Surrogate-model predictions

Q: What does surrogate r2SCAN+rVV10 give for Re(0001) in contact with NiSi₂(110) (remark: this method has passed no lab check, and failed one on pairs that react)?
A: The work of separation is 4.15 J m⁻².